Estimates for ideal, clean interfaces

surrogate r2SCAN+rVV10 gives a RbHoO2(0001) (R-3m)/LaOBr(001) (P4/nmm) stack an interface separation energy of 0.19 J/m².

surrogate r2SCAN+rVV10 gives Fd-3m LaRh2(110) on Pm-3n Nb3Sn(110) an interface separation energy of 5.36 J/m².

surrogate r2SCAN+rVV10 predicts that an YZn(110) (Pm-3m)/LiAlGe(110) (F-43m) stack (remark: this method failed a lab check: work of separation) has an interface separation energy of 1.94 J/m².

surrogate r2SCAN+rVV10 gives an YIr2(110) (Fd-3m)/Li3Sb(110) (Fm-3m) stack (remark: this method failed a lab check: work of separation) an interface separation energy of 2.31 J/m².

surrogate r2SCAN+rVV10 predicts that P6/mmm TaB2(10-12) on Pmn21 Cu2HgSiS4(010) (remark: this method failed a lab check: work of separation) has an interface separation energy of 2.27 J/m².

surrogate r2SCAN+rVV10 predicts that I41md NbAs(001) on Im-3m W(100) has an interface separation energy of 4.78 J/m².

surrogate r2SCAN+rVV10 gives a LaRu2(111) (Fd-3m)/PrH2(111) (Fm-3m) stack an interface separation energy of 1.92 J/m².

surrogate r2SCAN+rVV10 predicts that a BaTiO3(100) (P4mm)/KNbO3(100) (Amm2) stack has an interface separation energy of 1.06 J/m².

surrogate r2SCAN+rVV10 predicts that a MnAl(201) (P4/mmm)/Co(111) (Fm-3m) stack has an interface separation energy of 3.79 J/m².

surrogate r2SCAN+rVV10 gives a Cu(110) (Fm-3m)/Pt(100) (Fm-3m) stack an interface separation energy of 3.88 J/m².

surrogate r2SCAN+rVV10 gives a Bi2O3(10-1) (P21/c)/Si(110) (Fd-3m) stack an interface separation energy of 0.88 J/m².

surrogate r2SCAN+rVV10 gives a HfO2(101) (P42/nmc)/LuVO4(100) (I41/amd) stack an interface separation energy of 1.46 J/m².